# ML estimates for known or invented materials (not calculations)

Ba3GaO9Ru2 in Cmcm, at 300 K / ML-r2SCAN+U / isotopically pure lattice thermal conductivity: 3.6 W/(m K)
CsInTe2 in I4/mcm, at 300 K / ML-r2SCAN+rVV10 / isotopically pure lattice thermal conductivity: 1.41 W/(m K)
FeGa4O20Rh3Zn8 in P321, at 300 K / ML-r²SCAN / isotopically pure lattice thermal conductivity: 18.1 W/(m K)
wurtz-stannite Ag2CdGeS4, at 300 K / ML-r²SCAN / isotopically pure lattice thermal conductivity: 0.73 W/(m K)
GeS4V2 in C2/m, at 300 K / ML-r²SCAN / isotopically pure lattice thermal conductivity: 2.72 W/(m K)
BaGe4N7Y in P6_3mc, at 300 K / ML-r²SCAN / isotopically pure lattice thermal conductivity: 7.6 W/(m K)
Fr4K2MnMo6F26 in R3, at 300 K / ML-r2SCAN+U / isotopically pure lattice thermal conductivity: 0.62 W/(m K)
Ga3KP4Sn in P3m1, temperature: 300 / ML-r2SCAN+rVV10 / mean lattice thermal conductivity with one isotope of each element at 300 K by the Boltzmann equation in r2SCAN: 9.5 W/(m K)
Ca2YSc3O8 in Fd-3m, temperature: 300 / ML-r²SCAN / mean lattice thermal conductivity with one isotope of each element at 300 K by the Boltzmann equation in r2SCAN: 9.7 W/(m K)
Li4Cd2InVS8 in P2, temperature: 300 / ML-r²SCAN / mean lattice thermal conductivity with one isotope of each element at 300 K by the Boltzmann equation in r2SCAN: 3.02 W/(m K)
RaZnGa4O8 in Imm2, at 300 K / ML-r²SCAN / isotopically pure lattice thermal conductivity: 2.96 W/(m K)
CoMnO7P2 in P1, at 300 K / ML-r2SCAN+U / isotopically pure lattice thermal conductivity: 1.88 W/(m K)
Be2In2RbTe8Y3 in C2/m, temperature: 300 / ML-r²SCAN / mean lattice thermal conductivity with one isotope of each element at 300 K by the Boltzmann equation in r2SCAN: 0.57 W/(m K)
CuS2Se2Tl2V in P2, temperature: 300 / ML-r²SCAN / mean lattice thermal conductivity with one isotope of each element at 300 K by the Boltzmann equation in r2SCAN: 0.318 W/(m K)
NaSH·H2O in C2/m, at 300 K / ML-r2SCAN+rVV10 / isotopically pure lattice thermal conductivity: 1.83 W/(m K)
BaYAgSe3 in Cmcm, at 300 K / ML-r2SCAN+rVV10 / isotopically pure lattice thermal conductivity: 1.76 W/(m K)
MoSe3Y in P-1, temperature: 300 / ML-r2SCAN+rVV10 / mean lattice thermal conductivity with one isotope of each element at 300 K by the Boltzmann equation in r2SCAN: 2.46 W/(m K)
In2Mg2O2S3 in P-3m1 / ML-r2SCAN+rVV10 / mean lattice thermal conductivity with one isotope of each element at 300 K by the Boltzmann equation in r2SCAN: 7.4 W/(m K)
AsSbTe3 in P31c, at 300 K / ML-r²SCAN / isotopically pure lattice thermal conductivity: 1.24 W/(m K)
GaNbWO6 in P-421m, at 300 K / ML-r²SCAN / isotopically pure lattice thermal conductivity: 5.0 W/(m K)
Ca2CuO2Br2 in I4/mmm, at 300 K / ML-r2SCAN+rVV10 / isotopically pure lattice thermal conductivity: 3.9 W/(m K)
AgGaMg2S4 in P1 / ML-r2SCAN+rVV10 / mean lattice thermal conductivity with one isotope of each element at 300 K by the Boltzmann equation in r2SCAN: 2.26 W/(m K)
Ca4N4Si in C2/c, at 300 K / ML-r²SCAN / isotopically pure lattice thermal conductivity: 3.9 W/(m K)
Al5As2PSe3 in Pmm2, at 300 K / ML-r²SCAN / isotopically pure lattice thermal conductivity: 16.2 W/(m K)
MgSrTe2 in R-3m, at 300 K / ML-r2SCAN+rVV10 / isotopically pure lattice thermal conductivity: 2.52 W/(m K)
Bi2Pb2Po2S3 in P-3m1, at 300 K / ML-r2SCAN+rVV10 / isotopically pure lattice thermal conductivity: 1.07 W/(m K)
Co3GaO11PbPt2 in P6_3mc, temperature: 300 / ML-r²SCAN / mean lattice thermal conductivity with one isotope of each element at 300 K by the Boltzmann equation in r2SCAN: 5.8 W/(m K)
Li2B2S5 in Cmcm / ML-r2SCAN+rVV10 / mean lattice thermal conductivity with one isotope of each element at 300 K by the Boltzmann equation in r2SCAN: 2.26 W/(m K)
Ba2S6SrZn3 in P-1 / ML-r²SCAN / mean lattice thermal conductivity with one isotope of each element at 300 K by the Boltzmann equation in r2SCAN: 1.26 W/(m K)
Se2Sr3Te in I4_1/acd, at 300 K / ML-r2SCAN+rVV10 / isotopically pure lattice thermal conductivity: 5.5 W/(m K)
CaH2As4O12 in P21/c, at 300 K / ML-r²SCAN / isotopically pure lattice thermal conductivity: 2.24 W/(m K)
MgPb2O5 in Cmcm, at 300 K / ML-r²SCAN / isotopically pure lattice thermal conductivity: 5.0 W/(m K)